Learned estimates of DFT results for real and hypothetical materials

Within ML-r2SCAN, BaHfF6 (No. 14) is found to have a formation energy per atom of -3.92 eV atom⁻¹.